ML-r2SCAN+rVV10 predicts that Sn14H17NO5 (space group P21) has a hole effective mass mp* of 1.34 m0.